* K2SrTaO4F (space group Pnma), (100) facet, from the bulk band edges: ML-HSE06 ionization potential (IP) 5.43 eV
* Ga3AlP4 (space group P63mc), (11-21) surface, from the bulk band edges: ML-HSE06 ionization potential (IP) 5.79 eV
* LuS2 (space group Pnnm), (010) facet, from the bulk band edges: ML-r2SCAN ionization potential (IP) 6.01 eV
* BaRa3H8 (space group Imma), (112) facet, from the bulk band edges: ML-HSE06 ionization potential (IP) 4.33 eV
* BeAlBO4 (space group Pnma), (100) facet, from the bulk band edges: ML-HSE06 ionization potential (IP) 7.38 eV
* BiAlO3 (space group Pcca), (101) surface, from the bulk band edges: ML-r2SCAN ionization potential (IP) 6.05 eV
* BeSe (space group P63mc), (10-10) surface, from the bulk band edges: ML-r2SCAN ionization potential (IP) 6.09 eV
* MgSnAs2 (space group I-42d), (110) surface, from the bulk band edges: ML-r2SCAN ionization potential (IP) 5.35 eV
* LiBeAs (space group P4/nmm), (103) surface, from the bulk band edges: ML-r2SCAN+rVV10 ionization potential (IP) 4.14 eV
* RuSbS (space group P2_1/c), (201) facet, from the bulk band edges: ML-r2SCAN+rVV10 ionization potential (IP) 5.05 eV
* Ac2ZnTiO6 (space group P21/c), (011) surface, from the bulk band edges: ML-HSE06 ionization potential (IP) 5.59 eV
* ErWN3 (space group P21/m), (10-1) surface, from the bulk band edges: ML-HSE06 (remark: 4f levels left out) ionization potential (IP) 5.54 eV